At the ML-DFT (r2SCAN) level, the Pb–Th antisite pair in ThPb3 (space group No. 115) (charge: 0) shows a formation energy of a close antisite pair of 1.6 eV.

According to ML-DFT (r2SCAN), the Ga–Pt antisite pair in LaPtGa (space group No. 189) (charge: 0) has a formation energy of a close antisite pair of 1.0 eV.

At the ML-DFT (r2SCAN) level, the Cu–B antisite pair in NdCu2B2 (space group No. 139) (charge: 0) shows a formation energy of a close antisite pair of 1.0 eV.

According to ML-r²SCAN+U, the Rb–Mn antisite pair in Rb2MnO4 (rubidium manganate) (space group No. 10) (charge: 0) has a formation energy of a close antisite pair of 4.9 eV.

According to ML-DFT (r2SCAN), the K–P antisite pair in KAsP2O7 (space group No. 5) (charge: 0) has a formation energy of a close antisite pair of 5.1 eV.

According to ML-DFT (r2SCAN), the O–S antisite pair in Dy2O2S (dysprosium oxysulfide) (space group No. 164) (charge: 0) has a formation energy of a close antisite pair of 3.8 eV.

At the ML-r²SCAN+rVV10 level, U and Hf on each other's sites in U3HfSb5 (space group Pmmn) (charge: 0) shows a formation energy of a close antisite pair of 1.4 eV.

At the ML-DFT (r2SCAN) level, B and Rh on each other's sites in B8P4Pd5Rh15 (space group P-6m2) (charge: 0) shows a formation energy of a close antisite pair of 3.3 eV.

According to ML-DFT (r2SCAN), the Br–O antisite pair in Bi4O5Br2 (space group No. 4) (charge: 0) has a formation energy of a close antisite pair of 2.9 eV.

At the ML-DFT (r2SCAN) level, the Fe–Te antisite pair in FeTe2 (iron ditelluride) (space group No. 58) (charge: 0) shows a formation energy of a close antisite pair of 4.7 eV.

According to ML-DFT (r2SCAN), the Mn–Ga antisite pair in L21 Ir2MnGa (charge: 0) has a formation energy of a close antisite pair of 0.6 eV.

At the ML-DFT (r2SCAN) level, the B–Cu antisite pair in ScCu3B4 (space group No. 176) (charge: 0) shows a formation energy of a close antisite pair of 2.3 eV.

According to ML-DFT (r2SCAN), the In–Cu antisite pair in Sr2PtCuIn4 (space group No. 8) (charge: 0) has a formation energy of a close antisite pair of 0.6 eV.

According to ML-r²SCAN+U, the Au–Ni antisite pair in NiAuO2 (space group No. 129) (charge: 0) has a formation energy of a close antisite pair of 1.5 eV.

At the ML-DFT (r2SCAN) level, the Y–In antisite pair in Y3Sc9In2Se10 (space group No. 166) (charge: 0) shows a formation energy of a close antisite pair of 3.2 eV.

At the ML-r²SCAN+rVV10 level, the H–O antisite pair in C7H12N12O4S (space group No. 2) (charge: 0) shows a formation energy of a close antisite pair of 1.0 eV.

At the ML-DFT (r2SCAN) level, the Sc–Si antisite pair in MgScSi4N7 (space group No. 186) (charge: 0) shows a formation energy of a close antisite pair of 3.4 eV.

At the ML-DFT (r2SCAN) level, the Co–Au antisite pair in CoAu3 (space group No. 41) (charge: 0) shows a formation energy of a close antisite pair of 0.2 eV.

At the ML-DFT (r2SCAN) level, the Ag–Rh antisite pair in HfRhAgAu (space group No. 47) (charge: 0) shows a formation energy of a close antisite pair of 0.0 eV.

According to ML-DFT (r2SCAN), the Sr–Al antisite pair in BaSrLi8Al8Fe8 (space group No. 139) (charge: 0) has a formation energy of a close antisite pair of 2.1 eV.

According to ML-DFT (r2SCAN), the Pd–Y antisite pair in Y5Pd4 (space group No. 87) (charge: 0) has a formation energy of a close antisite pair of 2.5 eV.

At the ML-r²SCAN+rVV10 level, Ca and Mg on each other's sites in CaMg2P2 (space group P-3m1) (charge: 0) shows a formation energy of a close antisite pair of 2.0 eV.

At the ML-DFT (r2SCAN) level, the C–Ni antisite pair in Ho3TlNi2C3 (space group No. 11) (charge: 0) shows a formation energy of a close antisite pair of 2.7 eV.

At the ML-DFT (r2SCAN) level, the Al–Zn antisite pair in spinel zinc aluminum selenide (charge: 0) shows a formation energy of a close antisite pair of 0.6 eV.

According to ML-DFT (r2SCAN), the Al–Ca antisite pair in Sr6Ca9Al33Ga22 (space group No. 71) (charge: 0) has a formation energy of a close antisite pair of 1.3 eV.

According to ML-DFT (r2SCAN), the Co–Mn antisite pair in Co2MnRh (space group No. 225) (charge: 0) has a formation energy of a close antisite pair of 0.1 eV.

At the ML-r²SCAN+rVV10 level, the Rh–W antisite pair in W2RhSe7 (space group No. 12) (charge: 0) shows a formation energy of a close antisite pair of 1.4 eV.

According to ML-DFT (r2SCAN), the Si–U antisite pair in U3SiS (space group No. 63) (charge: 0) has a formation energy of a close antisite pair of 3.3 eV.

According to ML-DFT (r2SCAN), the Mg–Hf antisite pair in Mg6HfO8 (space group No. 225) (charge: 0) has a formation energy of a close antisite pair of 0.9 eV.

At the ML-DFT (r2SCAN) level, the Ra–W antisite pair in Ra2WO5 (space group No. 62) (charge: 0) shows a formation energy of a close antisite pair of 6.5 eV.

According to ML-DFT (r2SCAN), the Ba–La antisite pair in Ba2LaAsO6 (space group No. 225) (charge: 0) has a formation energy of a close antisite pair of 2.2 eV.

At the ML-DFT (r2SCAN) level, the Li–Zr antisite pair in Zr3Li5 (space group No. 55) (charge: 0) shows a formation energy of a close antisite pair of 0.5 eV.